These calculated values have been blurred a little, so none is exact

Crystal  Space group  System  Theory  Remark  Result
low quartz (SiO2)  -  Ga_Si–As_Si center  approximate HSE06  -  (0/2-) transition level above the valence band 5.85 eV
HfZrO4  Pc  Sc on Hf's site next to Si on Hf's site, an ordered alloy  approximate HSE06  some electrons of Sc_Hf–Si_Hf(-2) may be the host's own; some electrons of Sc_Hf–Si_Hf(-3) may be the host's own  (2-/3-) triple acceptor level above the valence band 5.14 eV
HfO2  Pca21  Sr on Hf's site next to Sr on Hf's site  approximate HSE06  -  acceptor ionization energy (0/-) 1.03 eV
α-Al2O3  R-3c  Ca on Al's site next to Si on Al's site  approximate HSE06  some electrons of Ca_Al–Si_Al(-4) may be the host's own; the host may rearrange around Ca_Al–Si_Al(-4)  (2-/4-) transition level above the valence band 8.13 eV
wurtzite GaN  P63mc  C on N's site next to interstitial F  approximate HSE06  C_N–F_i can rearrange into a lower defect  (0/2-) transition level above the valence band 1.72 eV
molybdenite (MoS2)  P63/mmc, hexagonal  V_Mo–P_S center  approximate HSE06  P_S–v_Mo(-1) can rearrange into a lower defect; P_S–v_Mo can rearrange into a lower defect  (-/2-) double acceptor level above the valence band 1.24 eV